Estimates for ideal, clean interfaces

* Ru(0001) [P63/mmc]/PtS2(0001) [P-3m1] interface: ML-estimated r2SCAN+rVV10 (remark: this method failed a lab check: work of separation) W_sep 2 J m-2
* Ta2O5(111) (B-type pentoxide structure) with a Pt(001) overlayer: ML-estimated r2SCAN+rVV10 (remark: this method failed a lab check: a work of adhesion's change between two substrates) W_sep 1 J m-2
* KBr(001) (rock salt structure) with a Ga(010) overlayer: ML-estimated r2SCAN+rVV10 (remark: this method failed a lab check: a work of adhesion's change between two substrates) W_sep 0.3 J m-2
* W2C(010) [Pbcn]/CuAu(101) [P4/mmm] interface: ML-estimated r2SCAN+rVV10 W_sep 3.6 J m-2
* NbRh3(110) [Pm-3m]/CuGaS2(101) [I-42d] interface: ML-estimated r2SCAN+rVV10 (remark: this method failed a lab check: work of separation) W_sep 2.4 J m-2
* LaPd3(111) [Pm-3m]/SrTl(110) [Pm-3m] interface: ML-estimated r2SCAN+rVV10 W_sep 1.7 J m-2
* Ru5Si3(010) [Pbam]/HfIr3(100) [Pm-3m] interface: ML-estimated r2SCAN+rVV10 W_sep 5 J m-2
* MoO2(100) [P42/mnm]/ZrB2(11-20) [P6/mmm] interface: ML-estimated r2SCAN+rVV10 W_sep 2.5 J m-2